Estimates for ideal, clean interfaces

- rhombohedral B(01-12) with a tetragonal Ba4As2O(001) overlayer: estimated r2SCAN+rVV10 work of separation 1.85 J/m²
- cubic Sr3BiN(110) with a hexagonal Ti5Si3(10-10) overlayer: estimated r2SCAN+rVV10 (remark: this method failed a lab check: work of separation) work of separation 2.07 J/m²
- Li(110) on LaGaO3(010) (orthorhombic perovskite structure): estimated r2SCAN+rVV10 (remark: this method failed a lab check: a work of adhesion's change between two substrates) work of separation 3.24 J/m²
- cubic Rb2O(111) with a rhombohedral Ba2NF(0001) overlayer: estimated r2SCAN+rVV10 work of separation 0.25 J/m²
- orthorhombic Nb5B6(010) with a hexagonal Ni3N(10-11) overlayer: estimated r2SCAN+rVV10 work of separation 5.08 J/m²
- I4/mmm ZrH2(112) on Fm-3m Au(100): estimated r2SCAN+rVV10 work of separation 2.46 J/m²
- cubic Ni(100) with a cubic K(100) overlayer: estimated r2SCAN+rVV10 work of separation 1.17 J/m²
- orthorhombic Ag2BaSnSe4(001) with a trigonal SiO2(01-11) overlayer: estimated r2SCAN+rVV10 work of separation 0.61 J/m²
- I4/m Nb5Te4(100) on I41/a CaWO4(112): estimated r2SCAN+rVV10 (remark: this method failed a lab check: work of separation) work of separation 0.37 J/m²
- cubic ZnS(110) with an orthorhombic Rb2PtS2(001) overlayer: estimated r2SCAN+rVV10 work of separation 0.32 J/m²
- tetragonal Ta2B(001) with a cubic SrTl(100) overlayer: estimated r2SCAN+rVV10 work of separation 2.66 J/m²
- hexagonal Ru(10-11) with a cubic HoHg(111) overlayer: estimated r2SCAN+rVV10 work of separation 3.68 J/m²